Learned estimates of DFT results for real and hypothetical materials (not first-principles results)

FeI12Sb7 (R-3, No. 148)
functional: ML-r²SCAN+rVV10
m_h* (DOS): 3.87 m₀

Au2BiCs4Sb (Amm2, No. 38)
functional: ML-r²SCAN
m_h* (DOS): 2.44 m₀

H6NSi (Cmc21, No. 36)
functional: ML-r²SCAN+rVV10
m_h* (DOS): 3.47 m₀

HgIrMnS3Sn3 (Pna21, No. 33)
functional: ML-r²SCAN
m_h* (DOS): 1.42 m₀

Cs3MoN3 (C2/m, No. 12)
functional: ML-r²SCAN+rVV10
m_h* (DOS): 4.6 m₀

BaC4Fe3Nd2O15 (P21/c, No. 14)
functional: ML-r²SCAN+U
m_h* (DOS): 18.9 m₀

C8H9ClN4O (P-1)
functional: ML-r²SCAN+rVV10
m_h* (DOS): 8.1 m₀

AgBiF6Zn (P-31c, No. 163)
functional: ML-r²SCAN+U
m_h* (DOS): 13.8 m₀

Sr2PdMoO6 (Pnnm)
functional: ML-r²SCAN
m_h* (DOS): 6.2 m₀

YTl2FeO6 (Pca21)
functional: ML-r²SCAN
m_h* (DOS): 3.52 m₀

C30H30ClPO6S (P1, No. 1)
functional: ML-r²SCAN+rVV10
m_h* (DOS): 11.9 m₀

CaFH2K (P4/mmm, No. 123)
functional: ML-r²SCAN
m_h* (DOS): 2.33 m₀

CsSiNbS5 (P-1)
functional: ML-r²SCAN+rVV10
m_h* (DOS): 3.71 m₀

B21H14N4 (P-1, No. 2)
functional: ML-r²SCAN+rVV10
m_h* (DOS): 7.0 m₀

Li3Mo2O24S4Tc3 (R-3, No. 148)
functional: ML-r²SCAN
m_h* (DOS): 9.6 m₀

LuMo2O8Rb (P-3m1, No. 164)
functional: ML-r²SCAN
m_h* (DOS): 11.2 m₀